Neural-network predictions for materials that may not exist (not first-principles results):

Task: estimate the ML-r²SCAN+rVV10 shifted to the HSE06 gap result for triclinic Si₄H₁₈BrN₁₀Cl₃ (space group #2).
Answer: direct absorption onset at α = 10 μm⁻¹ 7.16 eV